Surrogate-model predictions

- zinc-blende GaP, Be_Ga-Br_P complex: ML-predicted HSE06 binding energy when E_F lies at the valence band's top 1.14 eV
- wurtzite GaN, nearest-neighbour configuration of the Nb_Ga substitutional defect and the Y-on-Ga substitution: surrogate HSE06 binding energy with pair and constituents neutral 0.21 eV
- 4H-SiC [P63mc], S_C-Be_i pair: estimated HSE06 binding energy (attraction positive) for S_C(0) + Be_i(0) → S_C–Be_i(0) 0.77 eV
- diamond cubic silicon [Fd-3m, #227], vanadium interstitial adjacent to a Co interstitial: ML-HSE complex binding energy (energy cost of separating the pair) for Co_i^{+1} + vanadium_i^{+1} → (Co_i–vanadium_i)^{+2} 0.06 eV
- Al2O3 [R-3c], C substituting Al and migrating via a Al vacancy with charge -2, corundum: ML-estimated HSE06 kinetic barrier to long-range diffusion 2.81 eV
- β-Si3N4, complex of a single Si vacancy and a single Sn atom replacing Si at nearest-neighbour separation: ML-HSE06 (remark: shallow levels aren't counted) -3/-4 transition level relative to the CBM (downward) 2.48 eV
- ZrO2 [P21/c], Ba_Zr–V_Zr complex, q = -6, monoclinic: ML-estimated r2SCAN kinetic barrier to long-range diffusion 2.91 eV
- crystalline InGaZnO4, with Ga and Zn ordered in rows, nearest-neighbour pair of Hf occupying one Ga site and Fe substituting for In: surrogate HSE06 binding energy (Fermi level at the valence band's top) -0.14 eV
- monoclinic hafnia [No. 14], carbon substitutional on oxygen neighboring vanadium in an interstitial position: ML-HSE06 binding energy of the complex (positive means attraction) for C_O¹⁺ + vanadiumᵢ²⁺ -> (C_O–vanadiumᵢ)³⁺ 1.34 eV
- C [Fd-3m], substitutional Sb on the C site adjacent to interstitial C: ML-predicted HSE06 (remark: shallow levels aren't counted) transition level above valence band (0/-1) 4.06 eV
- HfZrO4 [Pc], interstitial Si atoms with charge 0, ordered ferroelectric: surrogate r2SCAN migration enthalpy 1.29 eV
- germanium, P on Ge's site next to S on Ge's site: ML-HSE06 binding energy (attraction positive) for P_Ge(+1) + S_Ge(0) → P_Ge–S_Ge(+1) 0.92 eV
- rutile TiO2, one C atom in an interstitial position and a single Se atom replacing O on neighbouring sites: surrogate HSE06 defect-pair binding energy for Se_O(0) + C_i(+2) → Se_O–C_i(+2) 0.24 eV
- α-quartz SiO2 [P3221], one Fe atom in place of a host Si atom next to the Al-on-Si substitution: ML-predicted HSE06 binding energy (positive if they attract) (Al_Si(-1) + Fe_Si(0) → Al_Si–Fe_Si(-1)) 0.28 eV
- hafnon, HfSiO4, Be_Hf-V_Si pair: ML-predicted HSE06 energy gain upon Be_Hf(+1) + v_Si(0) → Be_Hf–v_Si(+1) 1.81 eV
- β-Ga2O3, Hf on Ga's site next to Mo on Ga's site: surrogate HSE06 binding energy in the neutral charge state 0.07 eV
- YOF, W on Y moving with a neighbouring V_Y, q = 0, rhombohedral: ML-predicted r2SCAN migration barrier 3.57 eV
- bixbyite Sc2O3, V_O-Co_i complex: ML-HSE06 binding energy of the pair in charge state +4 -0.85 eV